Machine-learning estimates, not calculations

With ML-predicted r2SCAN+rVV10, we obtain for I4/mcm Zr2Si(101) on Immm Sr2PdO3(001) (remark: this method failed a lab check: work of separation) a work of separation of 1.67 J/m². Calculations on P63/mmc InSe(0001) on P63mc CdS(10-10) with ML-predicted r2SCAN+rVV10 yield a work of separation of 0.32 J/m². With ML-predicted r2SCAN+rVV10, we obtain for tetragonal iron trigallide (101) covered by tetragonal cesium azide (112) a work of separation of 0.7 J/m². Calculations on cubic barium zirconate (100) covered by inverse perovskite Ti3InN (100) with ML-predicted r2SCAN+rVV10 (remark: this method failed a lab check: work of separation) yield a work of separation of 3.18 J/m². With ML-predicted r2SCAN+rVV10, we obtain for hexagonal Pt2B (0001) covered by cubic Cu3Au (110) a work of separation of 3.62 J/m². With ML-predicted r2SCAN+rVV10, we obtain for hexagonal titanium diboride (0001) covered by orthorhombic tungsten diphosphide (010) a work of separation of 4.15 J/m². With ML-predicted r2SCAN+rVV10, we obtain for tetragonal Nb5Te4 (100) covered by cubic Sr3SnO (110) a work of separation of 0.49 J/m². Calculations on a calcium (111)/tin dioxide (110) stack with ML-predicted r2SCAN+rVV10 (remark: this method failed a lab check: a work of adhesion's change between two substrates) yield a work of separation of 3.24 J/m². Calculations on cubic YZn (100) covered by CsCl-type YAg (100) with ML-predicted r2SCAN+rVV10 yield a work of separation of 3.14 J/m². With ML-predicted r2SCAN+rVV10, we obtain for Cmcm SrSn(111) on P-3m1 Sc2C(01-11) a work of separation of 1.54 J/m². With ML-predicted r2SCAN+rVV10, we obtain for orthorhombic AlGaN2 (100) [wurtzite (11-20)] covered by cubic ceria (110) a work of separation of 1.83 J/m². With ML-predicted r2SCAN+rVV10, we obtain for hexagonal LaCu2 (0001) covered by hexagonal lanthanum (0001) a work of separation of 2.61 J/m². With ML-predicted r2SCAN+rVV10, we obtain for an iron (110)/Zr-ended calcium zirconate (010) stack (remark: this method failed a lab check: a work of adhesion's change between two substrates) a work of separation of 1.74 J/m². Calculations on B1 magnesium oxide (100) covered by body-centered cubic lithium (110) with ML-predicted r2SCAN+rVV10 (remark: this method failed a lab check: work of separation) yield a work of separation of 0.77 J/m². Calculations on trigonal titanium diselenide (0001) covered by cubic LaPt2 (111) with ML-predicted r2SCAN+rVV10 yield a work of separation of 1.7 J/m². Calculations on trigonal tin disulfide (0001) covered by zircon-type calcium chromate (100) with ML-predicted r2SCAN+rVV10 yield a work of separation of 0.27 J/m². Calculations on orthorhombic tin monosulfide (100) covered by orthorhombic ZrPtGe (001) with ML-predicted r2SCAN+rVV10 (remark: this method failed a lab check: work of separation) yield a work of separation of 1.16 J/m². With ML-predicted r2SCAN+rVV10, we obtain for hexagonal zinc (10-10) covered by tetragonal CuAu (101) a work of separation of 2.08 J/m². With ML-predicted r2SCAN+rVV10, we obtain for orthorhombic Gd3GaO6 (110) covered by WC-type zirconium monotelluride (10-10) (remark: this method failed a lab check: work of separation) a work of separation of 0.39 J/m². With ML-predicted r2SCAN+rVV10, we obtain for a cadmium (0001)/Si-ended pentamolybdenum trisilicide (110) stack (remark: this method has passed no lab check, and failed one on pairs that react) a work of separation of 1.36 J/m². Calculations on rhombohedral Al6Ge5 (10-11) covered by tetragonal Hf3Si2 (110) with ML-predicted r2SCAN+rVV10 (remark: this method failed a lab check: work of separation) yield a work of separation of 3.77 J/m². Calculations on body-centered cubic potassium (111) covered by H-phase Ti2AlN (0001) with ML-predicted r2SCAN+rVV10 yield a work of separation of 1.06 J/m². With ML-predicted r2SCAN+rVV10, we obtain for C2/m Pt3Si(11-1) on Pnma Sr2Sn(100) (remark: this method failed a lab check: work of separation) a work of separation of 2.27 J/m². With ML-predicted r2SCAN+rVV10, we obtain for monoclinic hafnium triselenide (10-1) covered by cubic strontium zirconate (110) a work of separation of 0.86 J/m². Calculations on P63/mmc Ru(10-10) on Fm-3m ThN(100) with ML-predicted r2SCAN+rVV10 yield a work of separation of 3.31 J/m². Calculations on Pt(001) on WSi2(001) (molybdenum disilicide structure) with ML-predicted r2SCAN+rVV10 (remark: this method has passed no lab check, and failed one on pairs that react) yield a work of separation of 5.25 J/m². Calculations on Fd-3m Ge(111) on Cmcm BaZnOS(110) with ML-predicted r2SCAN+rVV10 yield a work of separation of 1.46 J/m². With ML-predicted r2SCAN+rVV10, we obtain for tetragonal CoGa3 (111) covered by 413 MAX phase AlTi4N3 (0001) a work of separation of 4.05 J/m². Calculations on I41md TaAs(103) on R3c BiAlO3(11-20) with ML-predicted r2SCAN+rVV10 (remark: this method failed a lab check: work of separation) yield a work of separation of 1.35 J/m². Calculations on orthorhombic Bi2GeO5 (100) covered by cubic calcium oxide (100) with ML-predicted r2SCAN+rVV10 yield a work of separation of 1.16 J/m². Calculations on R-3 Pd20Te7(11-20) on Fm-3m Pt(110) with ML-predicted r2SCAN+rVV10 yield a work of separation of 3.14 J/m². Calculations on body-centered cubic tungsten (110) covered by orthorhombic chrome carbide (101) with ML-predicted r2SCAN+rVV10 yield a work of separation of 5.63 J/m².